# Estimates from a network trained on simulations for possibly hypothetical materials

ML-r2SCAN run on magnesium silicide (space group P4/nmm), (112) facet finished: surface energy = 0.77 J/m²
ML-r²SCAN+rVV10 with HSE06 band edges run on single-layer HfSe₂ supported on HfSiS (remark: this method failed a lab check) finished: electron barrier = 0.25 eV